A fitted model's guesses for real and hypothetical materials.

When a (112̄) slab of monoclinic HfWO₅ [C2/c, monoclinic] is calculated with ML-r2SCAN meta-GGA, the estimated E_g,surf is 2.59 eV. We ran ML-r2SCAN meta-GGA on trigonal TaCrCo₄ [P3m1, trigonal] and found that its volume magnetization μ_0M is 1.366 T. When Y2V2SnGeN2 [P-6m2] is calculated with ML-r2SCAN meta-GGA, the ΔH_f (incl. SOC) is -1.08 eV/atom. We ran ML-r2SCAN+rVV10 on a (201̄) slab of monoclinic SnP (tin monophosphide) [C2/m, monoclinic] and found that its estimated E_g,surf is 0.68 eV. We ran ML-r2SCAN+U on orthorhombic FeNpTe₄ [Pca2₁, orthorhombic] and found that its modulus of hydrostatic compression is 37 GPa. We ran ML-r2SCAN meta-GGA on Sc4Si2Bi [I-42d] and found that its modulus of hydrostatic compression is 78 GPa. When Hg0.5625Mg0.4375Se/Al0.875Ga0.125Sb on GaSb(001) is calculated with ML-HSE06 + SOC, the estimated band gap of Hg₀.₅₆₂₅Mg₀.₄₃₇₅Se is 1.09 eV. When V2PtCoIr2Sb2 [P-4m2] is calculated with ML-r2SCAN meta-GGA, the spectral position of the reflectivity minimum is 626 nm.